Output of a DFT surrogate for materials that may not exist (not calculations):

compound & theory & remark & work of separation [J/m²] \\
\hline
two-layer YOBr & ML-r2SCAN+rVV10 & this method failed a lab check & 0.242 \\
bilayer ThS3 & ML-r2SCAN+rVV10 & this method failed a lab check & 0.279 \\
two-layer BiHCl & ML-r2SCAN+rVV10 & this method failed a lab check & 0.276 \\
bilayer FeCl2 & ML-r2SCAN+rVV10 & this method failed a lab check & 0.207 \\
two-layer VOsAs4 & ML-r2SCAN+rVV10 & this method failed a lab check & 0.449 \\
two-layer ScPSe4 & ML-r2SCAN+rVV10 & this method failed a lab check & 0.249 \\
two-layer MgTiSe3 & ML-r2SCAN+rVV10 & this method failed a lab check & 0.308 \\
two-layer TiGeTe & ML-r2SCAN+rVV10 & this method failed a lab check & 0.462 \\
two-layer GeO2 & ML-r2SCAN+rVV10 & this method failed a lab check & 0.398 \\
two-layer Pd3Pb2Te2 & ML-r2SCAN+rVV10 & this method failed a lab check & 0.572 \\
bilayer RhTeCl & ML-r2SCAN+rVV10 & this method failed a lab check & 0.291 \\
bilayer Cr3Se4 & ML-r2SCAN+rVV10 & this method failed a lab check & 0.368 \\
bilayer ClBr & ML-r2SCAN+rVV10 & this method failed a lab check & 0.228 \\
two-layer ThTe2 & ML-r2SCAN+rVV10 & this method failed a lab check & 0.255 \\
two-layer Ir2Se3 & ML-r2SCAN+rVV10 & this method failed a lab check & 0.473 \\
bilayer GdAgP2Se6 & ML-r2SCAN+rVV10 & this method failed a lab check & 0.259 \\
two-layer MgMoTeO6 & ML-r2SCAN+rVV10 & this method failed a lab check & 0.513 \\
two-layer V2NiS6 & ML-r2SCAN+rVV10 & this method failed a lab check & 0.356 \\
two-layer CoTe2 & ML-r2SCAN+rVV10 & this method failed a lab check & 0.786 \\
two-layer WAg2Se4 & ML-r2SCAN+rVV10 & this method failed a lab check & 0.280 \\
two-layer Bi2Te2S & ML-r2SCAN+rVV10 & this method failed a lab check & 0.289 \\
bilayer ScI3 & ML-r2SCAN+rVV10 & this method failed a lab check & 0.188 \\
two-layer CoP2O3Cl2 & ML-r2SCAN+rVV10 & this method failed a lab check & 0.194 \\
two-layer HfNCl & ML-r2SCAN+rVV10 & this method failed a lab check & 0.251 \\
two-layer Li2WS4 & ML-r2SCAN+rVV10 & this method failed a lab check & 0.179 \\
two-layer Bi4S3Se3 & ML-r2SCAN+rVV10 & this method failed a lab check & 0.286 \\
two-layer Ti2SbTe2 & ML-r2SCAN+rVV10 & this method failed a lab check & 0.382 \\
bilayer As2S2Se & ML-r2SCAN+rVV10 & this method failed a lab check & 0.298 \\
two-layer ISe & ML-r2SCAN+rVV10 & this method failed a lab check & 0.252 \\
two-layer CuTe2Cl & ML-r2SCAN+rVV10 & this method failed a lab check & 0.329 \\
two-layer SrHCl & ML-r2SCAN+rVV10 & this method failed a lab check & 0.374 \\
two-layer MnHCl & ML-r2SCAN+rVV10 & this method failed a lab check & 0.243 \\